{"compound": "PbF2(110) [Fm-3m]/SiO2(01-11) [P3221] stack", "method": "ML-r²SCAN+rVV10 with HSE06 band edges", "valence offset (film less substrate) [eV]": 1.00}
{"compound": "SrHBr(001) [P4/nmm]/PbSe(110) [Fm-3m] stack", "method": "ML-r²SCAN+rVV10 with HSE06 band edges", "valence offset (film less substrate) [eV]": -2.25}
{"compound": "CaF2(110) [Fm-3m]/CuInS2(101) [I-42d] stack", "method": "ML-r²SCAN+rVV10 with HSE06 band edges", "valence offset (film less substrate) [eV]": -4.49}
{"compound": "LiCl(100) [Fm-3m]/Ba2OSe(001) [P4/nmm] stack", "method": "ML-r²SCAN+rVV10 with HSE06 band edges", "valence offset (film less substrate) [eV]": -2.69}
{"compound": "BaB2Se6(001) [Cmce]/HfO2(10-1) [P21/c] stack", "method": "ML-r²SCAN+rVV10 with HSE06 band edges", "valence offset (film less substrate) [eV]": 1.65}
{"compound": "Fm-3m Mg2Sn(111) on P63/mmc BN(0001), fit 2", "method": "ML-r²SCAN+rVV10 with HSE06 band edges", "valence offset (film less substrate) [eV]": 3.99}
{"compound": "AgCuS(100) [Cmcm]/InP(110) [F-43m] stack", "method": "ML-r²SCAN+rVV10 with HSE06 band edges", "valence offset (film less substrate) [eV]": 0.44}
{"compound": "Pmmn CrSBr(001) on C2/c Nb2O5(100)", "method": "ML-r²SCAN+rVV10 with HSE06 band edges", "valence offset (film less substrate) [eV]": 1.62}
{"compound": "Fm-3m RbI(100) on R-3m Sb2Te3(0001)", "method": "ML-r²SCAN+rVV10 with HSE06 band edges", "valence offset (film less substrate) [eV]": -1.34}
{"compound": "InGaO3(10-12) [P63/mmc]/InP(110) [F-43m] stack, coincidence cell 2", "method": "ML-r²SCAN+rVV10 with HSE06 band edges", "valence offset (film less substrate) [eV]": -2.62}
{"compound": "MgTi2O5(110) [Cmcm]/CaZn2As2(10-11) [P-3m1] stack", "method": "ML-r²SCAN+rVV10 with HSE06 band edges", "valence offset (film less substrate) [eV]": -3.99}
{"compound": "Pr2O3(0001) [P-3m1]/Ge2Sb2Te5(0001) [P-3m1] stack, coincidence cell 2", "method": "ML-r²SCAN+rVV10 with HSE06 band edges", "remark": "4f levels left out", "valence offset (film less substrate) [eV]": -1.93}
{"compound": "Cmc21 SrBi2Ta2O9(110) on Fd-3m Si(110), fit 3", "method": "ML-r²SCAN+rVV10 with HSE06 band edges", "valence offset (film less substrate) [eV]": -2.97}
{"compound": "Na2Se(111) [Fm-3m]/NaCl(100) [Fm-3m] stack, coincidence cell 2", "method": "ML-r²SCAN+rVV10 with HSE06 band edges", "valence offset (film less substrate) [eV]": 2.76}
{"compound": "RbSmO2(0001) [R-3m]/CoF2(100) [P42/mnm] stack", "method": "ML-r²SCAN+rVV10 with HSE06 band edges", "remark": "4f levels left out", "valence offset (film less substrate) [eV]": 3.23}
{"compound": "NaN3(01-12) [R-3m]/BaSb2O6(10-12) [P-31m] stack", "method": "ML-r²SCAN+rVV10 with HSE06 band edges", "valence offset (film less substrate) [eV]": 1.52}